Surrogate-model predictions

Q: What does estimated HSE06 give for P replacing a Si atom paired with a Li_i interstitial in α-quartz SiO2?
A: The stabilization energy of the pair in P_Si(-1) + Li_i(+1) → P_Si–Li_i(0) is 2.1 eV.

Task: estimate the estimated HSE06 result for an Al atom occupying a Zr site paired with a Se_O substitution in monoclinic ZrO2.
Answer: binding energy (positive if they attract) (Fermi level at the conduction band's bottom) 1.17 eV

Task: estimate the ML-estimated HSE06 result for a vacancy of As next to interstitial Cr in cubic BAs.
Answer: binding energy when E_F lies at mid-gap 2.69 eV

Task: estimate the surrogate HSE06 result for substitutional S on the N site directly beside Mg occupying one Si site in Si2N2O [Cmc21].
Answer: binding energy evaluated at the conduction band's bottom -0.5 eV

Task: estimate the estimated HSE06 result for the Fe interstitial with Fe at a site normally held by Si as its nearest neighbour in β-Si3N4.
Answer: charge-conserving binding energy for Fe_Si(-1) + Fe_i(+1) → Fe_Si–Fe_i(0) 1.53 eV

Task: estimate the estimated HSE06 result for the Mg_Ga-Mn_i complex in zinc-blende GaP [F-43m].
Answer: binding energy (positive if they attract) (Mg_Ga(-1) + Mn_i(+1) → Mg_Ga–Mn_i(0)) 0.7 eV

Q: What does estimated HSE06 give for the 1NN complex of a single N atom replacing O with interstitial Mn in corundum (Al2O3)?
A: The association energy for N_O(0) + Mn_i(+2) → N_O–Mn_i(+2) is 1.81 eV.

Task: estimate the ML-estimated HSE06 result for a complex of the Si-on-C substitution and an extra Cu atom between lattice sites at nearest-neighbour separation in 4H-SiC.
Answer: binding energy for Si_C(0) + Cu_i(-1) → Si_C–Cu_i(-1) 0.47 eV

Q: What does estimated HSE06 give for the 1NN complex of a single S atom replacing N with an interstitial F atom in wurtzite GaN?
A: The binding energy (positive if they attract) (Fermi level at the valence band's top) is -0.28 eV.

Q: What does ML-estimated HSE06 give for substitutional iron on the gallium sublattice paired with an extra, interstitial manganese atom in β-Ga2O3?
A: The binding energy of the pair in charge state +2 is 0.2 eV.

Task: estimate the ML-HSE06 result for Bi substituting for C as a nearest neighbour of one S atom in place of a host C atom in cubic diamond (C).
Answer: pair binding energy at total charge -2 2.6 eV

Q: What does ML-predicted HSE06 give for interstitial H next to interstitial vanadium (V, which isn't a vacancy) in bixbyite In2O3 [Ia-3]?
A: The pair binding energy (neutral defects, energy released on pairing) is 0.01 eV.

Task: estimate the ML-HSE06 result for a complex of yttrium substituting for hafnium and a vacant zirconium site in Hf0.5Zr0.5O2 in hafnia's polar orthorhombic form, with Hf and Zr in alternate (001) planes.
Answer: binding energy of the -5 complex -0.41 eV

Task: estimate the ML-HSE06 result for substitutional Zn on the Mo site and a single Li atom replacing Mo on neighbouring sites in bulk 2H-MoS2.
Answer: pair binding energy at total charge -1 1.38 eV

Task: estimate the surrogate HSE result for a Co interstitial defect next to a vanadium interstitial defect in c-silicon.
Answer: pairing energy for (Co_{i}-vanadium_{i})^{••} from Co_{i}^{•} + vanadium_{i}^{•} (isolated defects minus complex) 0.06 eV

Q: What does surrogate HSE06 give for Ti at a site normally held by Zn and the Te_i defect on neighbouring sites in zinc-blende ZnTe?
A: The binding energy (positive if they attract) (Ti_Zn(+2) + Te_i(0) → Ti_Zn–Te_i(+2)) is 0.38 eV.